## Ti8Pt3Rh21 (P6_3/mmc)
ML-r²SCAN results
elastic constant (C33): 415 GPa

## Ta2MoC2 (P4/mmm)
ML-r²SCAN results
elastic constant (C33): 565 GPa

## CaLa6Zn5 (Cmmm)
ML-r²SCAN results
elastic constant (C33): 59 GPa

## La2CrZn3Si4 (P-4m2)
ML-r²SCAN results
elastic constant (C33): 150 GPa

## ZnCd3Te2S2 (Imma)
ML-r²SCAN+rVV10 and r²SCAN results
elastic constant (C33): 70 GPa

## Sr2Au7Sb (P-4m2)
ML-r²SCAN results
elastic constant (C33): 107 GPa

## LaGaCoBiO6 (R-3)
ML-r²SCAN+U results
elastic constant (C33): 237 GPa

## BaSr2In4IrRu (Immm)
ML-r²SCAN results
elastic constant (C33): 79 GPa

## CaAs8O16 (P-1)
ML-r²SCAN+U results
elastic constant (C33): 83 GPa

## Mg2NiTa2O8 (C2/c)
ML-r²SCAN+U results
elastic constant (C33): 280 GPa

## CuNiS2 (Pmna)
ML-r²SCAN results
elastic constant (C33): 137 GPa

## ZrTi3Mn2 (P4mm)
ML-r²SCAN results
elastic constant (C33): 128 GPa

## Sr4PtCu3 (Pmm2)
ML-r²SCAN results
elastic constant (C33): 53 GPa

## Mg2Rh5SnB2 (P4/mbm)
ML-r²SCAN results
elastic constant (C33): 355 GPa

## Si12H8O3 (P-1)
ML-r²SCAN+rVV10 results
elastic constant (C33): 43 GPa

## Ca3Zn16Cu5Rh8 (R-3m)
ML-r²SCAN results
elastic constant (C33): 194 GPa